These calculated values have been blurred a little, so none is exact.

For reference, the approximate HSE06 binding energy (positive if they attract) (between neutral defects) for a H–Li defect pair (Hᵢ–Li_{Zn}) in Se1 Zn1 is about 3.23 eV.
For the AlAs-on-GaAs(001) heterointerface, approximate r2SCAN gives the valence band offset (AlAs less GaAs) as -0.57 eV.
The approximate r2SCAN result for the migration barrier (along [1 0 0]) of Nᵢ diffusion in orthorhombic NiSi (No. 62) is 1.11 eV.
Approximate r2SCAN predicts the lowest energy found relative to the nearest pair (charge 0, 3.79 Å apart) for a F–Cu defect pair (F_{O}–Cu_{Zn}) in O1 Zn1 to be 0.7 eV.
Question: For Al on B's site next to C on N's site in h-BN (P63/mmc), what is the binding energy (positive if they attract) (between neutral defects) in approximate HSE06? Answer: -0.88 eV.
We report the approximate HSE06 valence band offset (Ge less Si) for the junction formed by a layer of Ge on (111)-oriented Si as 1.0 eV.
In the approximate r2SCAN description of Br as an interstitial at the interface of Si0.5Ge0.5 on Si(110) (1.19×10¹⁴ per cm²) (remark: another sort of site lies lower; the alloy is an ordered stand-in), the energy relative to the main interface site (in place of Ge, in the second atomic layer of Si0.5Ge0.5) is about -0.23 eV.
At the approximate HSE06 level, the binding energy (positive if they attract) (between neutral defects) for a Si–Hf defect pair (Si_{Al}–Hf_{Al}) in rhombohedral LaAlO₃ is -0.06 eV.
